Estimated by a model fitted to DFT

Cmcm FeAl6(001) on P63/mmc CuS(0001)
functional: ML-r2SCAN+rVV10
W_sep: 2.4 J/m2

hexagonal Nd(0001)/tetragonal Ba2PbO4(001)
functional: ML-r2SCAN+rVV10
remark: this method failed a lab check: work of separation
W_sep: 3.42 J/m2

cubic AuZn(100)/cubic BaF2(111)
functional: ML-r2SCAN+rVV10
remark: this method failed a lab check: work of separation
W_sep: 0.46 J/m2

WC-type MoP(10-10)/orthorhombic Co2Si(101)
functional: ML-r2SCAN+rVV10
W_sep: 3.95 J/m2

monoclinic Ga4GeO8(20-1)/hexagonal BaAgP(0001)
functional: ML-r2SCAN+rVV10
W_sep: 1.02 J/m2

cubic Ni3Ge(110)/tetragonal TiAl3(001)
functional: ML-r2SCAN+rVV10
W_sep: 4.69 J/m2

tetragonal TiAlN2(001) [rock salt (100)]/trigonal Te(10-10)
functional: ML-r2SCAN+rVV10
remark: this method failed a lab check: work of separation
W_sep: 1.19 J/m2

P63/m Nb3S4(11-20) on Fm-3m YN(100)
functional: ML-r2SCAN+rVV10
remark: this method failed a lab check: work of separation
W_sep: 1.25 J/m2